# Learned estimates of DFT results for materials that may not exist (not first-principles results)

We ran ML-r²SCAN+D3 on amorphous Ge20Sb18S62 (remark: a learned potential made the glass) and found that its formation energy E_f is -0.25 eV per atom.

We ran ML-r²SCAN+D3 on a-Se0.77As0.16Ga0.07 (remark: a learned potential made the glass) and found that its formation energy E_f is -0.06 eV per atom.

We ran ML-r²SCAN on a-Ta0.48Si0.31Al0.21O2.13 (remark: a learned potential made the glass) and found that its formation energy E_f is -2.96 eV per atom.

When a-As0.54Se0.34Ge0.12 is calculated with ML-r²SCAN+D3 (remark: a learned potential made the glass), the formation energy E_f is 0.01 eV per atom.

When amorphous As31Si16Ge14S39 is calculated with ML-r²SCAN+D3 (remark: a learned potential made the glass), the formation energy E_f is -0.24 eV per atom.

When amorphous Al55Sc21Si13La11 oxide is calculated with ML-r²SCAN (remark: a learned potential made the glass), the formation energy E_f is -3.30 eV per atom.

We ran ML-r²SCAN on amorphous lanthanum silicon oxynitride (La0.63Si0.37O0.932N0.502) (remark: a learned potential made the glass) and found that its formation energy E_f is -2.69 eV per atom.

When a-Se0.41Ge0.3Si0.15Te0.14 is calculated with ML-r²SCAN+D3 (remark: a learned potential made the glass), the formation energy E_f is -0.15 eV per atom.

We ran ML-r²SCAN+D3 on a-Te0.36S0.31Sb0.15Ga0.12Ge0.06 (remark: a learned potential made the glass) and found that its formation energy E_f is -0.23 eV per atom.

We ran ML-r²SCAN+D3 on a-Ge0.45Te0.37As0.18 (remark: a learned potential made the glass) and found that its formation energy E_f is 0.08 eV per atom.

When amorphous silicon strontium tantalum titanium oxynitride (Si0.47Sr0.28Ta0.17Ti0.08O1.247N0.372) is calculated with ML-r²SCAN (remark: a learned potential made the glass), the formation energy E_f is -2.62 eV per atom.

When amorphous Ga21Se67S12 is calculated with ML-r²SCAN+D3 (remark: a learned potential made the glass), the formation energy E_f is -0.23 eV per atom.

We ran ML-r²SCAN+D3 on a-As0.45Se0.29Te0.18Sb0.08 (remark: a learned potential made the glass) and found that its formation energy E_f is 0.03 eV per atom.

We ran ML-r²SCAN on amorphous Sb55Al45 oxide (remark: a learned potential made the glass) and found that its formation energy E_f is -2.32 eV per atom.

When amorphous germanium aluminum tantalum oxynitride (Ge0.6Al0.27Ta0.13O1.501N0.286) is calculated with ML-r²SCAN (remark: a learned potential made the glass), the formation energy E_f is -2.19 eV per atom.

We ran ML-r²SCAN+D3 on a-Ge0.87Sb0.13 (remark: a learned potential made the glass) and found that its formation energy E_f is -0.09 eV per atom.